| Compound | Theory | φBn [eV] |
|---|---|---|
| antimony (0001)/antifluorite-structured lithium oxide (110) | ML-r2SCAN+rVV10 with HSE06 band edges | 4.5 |
| Co(0001) on LaInO3(001) (orthorhombic perovskite structure) | ML-r2SCAN+rVV10 with HSE06 band edges | 1.4 |
| Mo(110) on YVO4(110) (zircon structure) | ML-r2SCAN+rVV10 with HSE06 band edges | 0.4 |
| gold (001)/fluorite-structured barium fluoride (110) | ML-r2SCAN+rVV10 with HSE06 band edges | 4.9 |
| Pb(001) on CaF2(111) (fluorite structure) | ML-r2SCAN+rVV10 with HSE06 band edges | 3.7 |
| Be(0001) on NaF(110) (rock salt structure) | ML-r2SCAN+rVV10 with HSE06 band edges | 3.4 |
| vanadium (110)/B-type pentoxide-structured niobium pentoxide (111) | ML-r2SCAN+rVV10 with HSE06 band edges | 0.3 |
| aluminum (111)/rhombohedral perovskite-structured lanthanum aluminate (10−10) | ML-r2SCAN+rVV10 with HSE06 band edges | 1.3 |
| silver (001)/silica (101) (α-cristobalite type) | ML-r2SCAN+rVV10 with HSE06 band edges | 3.4 |
| potassium (110)/Sr-terminated orthorhombic perovskite-structured strontium hafnate (010) | ML-r2SCAN+rVV10 with HSE06 band edges | 1.7 |
| platinum (111)/rhombohedral perovskite-structured lanthanum aluminate (10−10) | ML-r2SCAN+rVV10 with HSE06 band edges | 2.8 |
| Sb(0001) on LaAlO3(10−14) (rhombohedral perovskite structure) | ML-r2SCAN+rVV10 with HSE06 band edges | 2.0 |
| antimony (0001)/spinel-structured zinc aluminate (001) | ML-r2SCAN+rVV10 with HSE06 band edges | 3.0 |
| cobalt aluminide (110)/silica (101) (α-cristobalite type) | ML-r2SCAN+rVV10 with HSE06 band edges | 3.9 |
| barium (110)/titanium dioxide (101) (rutile type) | ML-r2SCAN+rVV10 with HSE06 band edges | 0.3 |
| Pb(111) on YAlO3(100) (orthorhombic perovskite structure) | ML-r2SCAN+rVV10 with HSE06 band edges | 3.1 |
| Ni(001) on PbF2(111) (fluorite structure) | ML-r2SCAN+rVV10 with HSE06 band edges | 2.4 |
| gold (111)/rock salt-structured strontium oxide (001) | ML-r2SCAN+rVV10 with HSE06 band edges | 3.3 |
| Au(001) on Na2O(111) (antifluorite structure) | ML-r2SCAN+rVV10 with HSE06 band edges | 2.6 |
| iridium (111)/wurtzite-structured beryllium oxide (10−10) | ML-r2SCAN+rVV10 with HSE06 band edges | 6.0 |
| thallium (0001)/calcite-structured calcium carbonate (10−14) | ML-r2SCAN+rVV10 with HSE06 band edges | 3.1 |
| nickel (001)/scheelite-structured calcium molybdate (112) | ML-r2SCAN+rVV10 with HSE06 band edges | 0.7 |
| copper (001)/orthorhombic perovskite-structured calcium zirconate (001) | ML-r2SCAN+rVV10 with HSE06 band edges | 1.8 |
| copper (111)/silica (110) (rutile type) | ML-r2SCAN+rVV10 with HSE06 band edges | 3.3 |